Estimated by a model fitted to DFT

We ran ML-estimated HSE06 on a Ti–Be defect pair (TiHf–BeHf) in monoclinic HfO₂ in P2₁/c, No. 14 (remark: shallow levels aren't counted) and found that its transition level above valence band (-2/-3) is 4.26 eV. We ran ML-HSE06 on a Sn–In defect pair (SnSi–InSi) in β-Si₃N₄ (remark: shallow levels aren't counted) and found that its transition level above valence band (0/-1) is 0.6 eV. When Hf on Si's site next to Se on O's site in Si2N2O in Cmc21 is calculated with ML-predicted HSE06 (remark: shallow levels aren't counted), the transition level above valence band (+1/0) is 1.29 eV. When Cu on In's site next to Zn on In's site in zinc-blende InP in F-43m is calculated with estimated HSE06 (remark: shallow levels aren't counted), the transition level above valence band (-2/-3) is 0.92 eV. When a Sr–Mg defect pair (SrB–MgB) in h-BN in P6₃/mmc, No. 194 is calculated with ML-HSE06 (remark: shallow levels aren't counted), the transition level above valence band (+1/0) is 1.38 eV. We ran ML-predicted HSE06 on a Sc–Be defect pair (ScMg–BeMg) in periclase (MgO) (remark: shallow levels aren't counted) and found that its transition level above valence band (0/-1) is 6.23 eV. We ran estimated HSE06 on Ni at an interstitial site neighboring a vanadium-on-Si substitution in 4H-SiC in P6₃mc, No. 186 (remark: shallow levels aren't counted) and found that its transition level above valence band (+1/0) is 1.22 eV. We ran estimated HSE06 on vanadium at an interstitial site neighboring a substitutional Mg impurity in cubic diamond (C) (remark: shallow levels aren't counted) and found that its transition level above valence band (0/-1) is 3.66 eV. We ran surrogate HSE06 on a Ni–La defect pair (NiZr–LaZr) in monoclinic ZrO₂ (remark: shallow levels aren't counted) and found that its transition level above valence band (-3/-4) is 5.21 eV. When a vacancy–C defect pair (VO–CO) in argutite (GeO₂) is calculated with ML-HSE06 (remark: shallow levels aren't counted), the transition level above valence band (0/-2) is 3.45 eV. When a S–Cd defect pair (SSi–CdSi) in zinc-blende Si₀.₅Ge₀.₅ (ordered arrangement of the alloy atoms) is calculated with ML-estimated HSE06 (remark: shallow levels aren't counted), the transition level above valence band (+1/0) is 0.14 eV. When a Cu–Cr defect pair (Cuᵢ–Crᵢ) in diamond cubic Si in Fd3̄m, No. 227 is calculated with surrogate HSE06 (remark: shallow levels aren't counted), the transition level above valence band (+1/0) is 1.07 eV. When Cd on Hf's site next to a vacancy of Zr in HfZrO4 in Pc (an ordered alloy) is calculated with surrogate HSE06 (remark: shallow levels aren't counted), the transition level above valence band (-1/-2) is 1.44 eV. When Ag on Al's site next to Li on Al's site in wurtzite AlN in P63mc is calculated with ML-estimated HSE06 (remark: shallow levels aren't counted), the transition level above valence band (-2/-3) is 2.38 eV. When a Nb–Ga defect pair (NbSi–GaSi) in alpha-quartz SiO₂ is calculated with ML-predicted HSE06 (remark: shallow levels aren't counted), the transition level above valence band (-1/-2) is 6.96 eV. When a Li–N defect pair (Liᵢ–N_{P}) in zinc-blende GaP is calculated with ML-predicted HSE06 (remark: shallow levels aren't counted), the transition level above valence band (+1/-1) is 2.13 eV. When a Lu–Al defect pair (LuTi–AlTi) in anatase (TiO₂) is calculated with ML-estimated HSE06 (remark: shallow levels aren't counted), the transition level above valence band (0/-2) is 1.21 eV. We ran ML-HSE06 on a Fe–Ca defect pair (FeAl–CaAl) in alpha-Al₂O₃ (remark: shallow levels aren't counted) and found that its transition level above valence band (-1/-2) is 4.8 eV. We ran ML-predicted HSE06 on a W–Re defect pair (WAl–ReAl) in rhombohedral perovskite LaAlO₃ (remark: shallow levels aren't counted) and found that its transition level above valence band (+5/+4) is 2.5 eV. We ran surrogate HSE06 on a Sn–Nb defect pair (SnGa–NbGa) in zinc-blende GaAs (remark: shallow levels aren't counted) and found that its transition level above valence band (+3/+2) is 0.11 eV. We ran surrogate HSE06 on Y on Zn's site next to interstitial Cr in zinc-blende ZnS in F-43m (remark: shallow levels aren't counted) and found that its transition level above valence band (+2/+1) is 1.65 eV. We ran ML-predicted HSE06 on a Na–K defect pair (Naᵢ–K_{W}) in 2H-WSe₂ in P6₃/mmc, No. 194 (remark: shallow levels aren't counted) and found that its transition level above valence band (-2/-3) is 1.13 eV. When F on N's site next to interstitial Cr in wurtzite GaN in P63mc is calculated with surrogate HSE06 (remark: shallow levels aren't counted), the transition level above valence band (+3/+2) is 1.26 eV. When Be on Mo's site next to P on S's site in 2H-MoS2 in P63/mmc is calculated with ML-estimated HSE06 (remark: shallow levels aren't counted), the transition level above valence band (-1/-2) is 1.04 eV.